Machine-learning estimates, not calculations

Q: What does ML-HSE06 give for a defect pair of substitutional silver on the gallium site and substitutional tantalum on the gallium site in wurtzite gallium mononitride [P6_3mc, hexagonal]?
A: The pair binding energy for E_F = E_v + E_g/2 (positive = bound) is 2.01 eV.

Task: estimate the estimated HSE06 result for Ga on C's site next to Pd on Si's site in 4H-SiC [P63mc].
Answer: pair binding energy for n-type limit, E_F = E_c (positive = bound) -0.74 eV